Properties predicted by machine learning (not calculations)

Task: estimate the ML-r²SCAN+rVV10 with HSE06 band edges result for Nd(0001)/AgAuF4(110) (remark: this method failed a lab check; 4f levels left out).
Answer: n-type SBH 0.76 eV